These calculated values have been blurred a little, so none is exact

| formula | system | functional | remark | result |
|---|---|---|---|---|
| BN | Cu interstitial [+1], zinc-blende | approximate r2SCAN | - | migration barrier (in all three dimensions) 0.47 eV |
| Ge | N substituting Ge and migrating via a Ge vacancy in charge state -2, diamond-cubic, unpaired electrons: 1 | approximate r2SCAN | The search reached its limit of time before it had tried every likely hop, so a lower path is likelier than usual; r2SCAN's barrier changed by +0.30 eV from the smaller supercell to the larger, so it may not be converged in the cell's size; At the lowest form or the saddle a carrier is only weakly bound, and spreads over much of the supercell | migration enthalpy (in all three dimensions) 2.32 eV |